Rough figures, taken from calculations and perturbed at random

approximate hybrid DFT (HSE06) run on monoclinic HfO2 [P21/c], Mg on Hf's site next to Nb on Hf's site finished: binding energy (positive if they attract) (Fermi level at mid-gap) = 0.64 eV